Machine-learning estimates, not calculations

When ThOS(001) with a cubic ZnS(110) overlayer is calculated with estimated r2SCAN+rVV10, the separation work is 0.3 J/m^2. When BeSe(100) with an Ir₂Si(010) overlayer is calculated with estimated r2SCAN+rVV10 (remark: this method failed a lab check: work of separation), the separation work is 1.5 J/m^2. We ran estimated r2SCAN+rVV10 on BP(110) with an Os(0001) overlayer (remark: this method failed a lab check: work of separation) and found that its separation work is 3.2 J/m^2. We ran estimated r2SCAN+rVV10 on Ru(10-11) with a Sn(101) overlayer and found that its separation work is 3.6 J/m^2. When Co₂B(211) with a Pd(111) overlayer is calculated with estimated r2SCAN+rVV10, the separation work is 4.5 J/m^2. We ran estimated r2SCAN+rVV10 on Fm-3m HoS(100) on I-42d CuInS2(110) (remark: this method failed a lab check: work of separation) and found that its separation work is 1.2 J/m^2. We ran estimated r2SCAN+rVV10 on cubic SrZrO₃(110) with a Ta₂C(01-11) overlayer (remark: this method failed a lab check: work of separation) and found that its separation work is 1.8 J/m^2. When Pm-3m HfIr3(111) on P42/mnm NiF2(101) is calculated with estimated r2SCAN+rVV10 (remark: this method failed a lab check: work of separation), the separation work is 1.7 J/m^2.